Output of a DFT surrogate (not calculations)

ML-LDA run on Sn₂RuMg (I4/mmm) finished: shear modulus = 46.6 GPa
ML-r2SCAN run on NbLuMg₂O₆ (P2₁2₁2₁) finished: shear modulus = 79 GPa
ML-HSE06 + SOC run on GaAs₀.₅₆₂₅P₀.₄₃₇₅/Hg₀.₅₆₂₅Mg₀.₄₃₇₅S grown on GaAs(001) (remark: this method failed a lab check) finished: electron barrier from the first layer into the second = -0.99 eV
ML-r²SCAN+rVV10 with HSE06 band edges run on cubic IrP₃(100)/cubic BAs(111)B junction finished: valence offset (film less substrate) = 0.77 eV
an ML model of a dielectric-dependent hybrid + SOC run on β-Al₁.₂₅In₀.₅Ga₀.₂₅O₃/β-Al₁.₂₅In₀.₂₅Ga₀.₅O₃ grown on β-Ga₂O₃(001) (remark: this method failed a lab check) finished: hole barrier from the first layer into the second = 0.11 eV
ML-r2SCAN run on LaGa₂/AlGaN₂(0001) contact finished: interface energy = 1.18 J/m²
ML-r2SCAN run on Cu₆GaInAl₄La (010) surface (Cm) finished: surface energy = 1.31 J/m2
ML-PBEsol run on AlIrLu (P6̄2m), neutral V_Al center, Al-rich regime finished: defect formation energy = 2.55 eV